Surrogate-model predictions (not first-principles results).

When a cubic C(111)/cubic AlP(110) stack is calculated with ML-r²SCAN+rVV10 (remark: this method failed a lab check), the work of separation is 3.5 J/m².
We ran ML-r²SCAN+rVV10 on a fcc Ag(100)/rhombohedral Sb2Te3(0001) stack (remark: this method failed a lab check) and found that its work of separation is 0.9 J/m².
When a cubic Ag3PO4(110)/orthorhombic ScAlN2(010) [wurtzite (10-10)] stack is calculated with ML-r²SCAN+rVV10 (remark: this method failed a lab check), the work of separation is 2.2 J/m².
When Fd-3m SrPd2(100) on Pnma TiB(101) is calculated with ML-r²SCAN+rVV10 (remark: this method failed a lab check), the work of separation is 3.2 J/m².
When I4/mmm Ba2PbO4(110) on P4/mmm CoPt(001), fit 4 is calculated with ML-r²SCAN+rVV10 (remark: this method failed a lab check), the work of separation is 2.6 J/m².
We ran ML-r²SCAN+rVV10 on Pm-3m LaAlO3(110) on P-3m1 ZrSe2(0001) (remark: this method failed a lab check) and found that its work of separation is 0.4 J/m².
When a chalcopyrite-type CuPN2(101)/orthorhombic TiSi(110) stack is calculated with ML-r²SCAN+rVV10 (remark: this method failed a lab check), the work of separation is 3.0 J/m².
We ran ML-r²SCAN+rVV10 on a monoclinic SrNb2O6(010)/4H-CdBr2(0001) [4H polytype] stack, lattice match 2 (remark: this method failed a lab check) and found that its work of separation is 0.3 J/m².
When a tetragonal BiOCl(001)/cubic Ge(110) stack, lattice match 4 is calculated with ML-r²SCAN+rVV10 (remark: this method failed a lab check), the work of separation is 0.2 J/m².
We ran ML-r²SCAN+rVV10 on an orthorhombic LiC(112)/rhombohedral RbLaO2(10-14) stack (remark: this method failed a lab check) and found that its work of separation is 0.6 J/m².
We ran ML-r²SCAN+rVV10 on Pm-3m SmRh(100) on C2/c Bi2Ti4O11(201) (remark: this method failed a lab check) and found that its work of separation is 2.7 J/m².
When a tetragonal YPO4(100)/tetragonal ZnF2(101) stack, lattice match 3 is calculated with ML-r²SCAN+rVV10 (remark: this method failed a lab check), the work of separation is 1.3 J/m².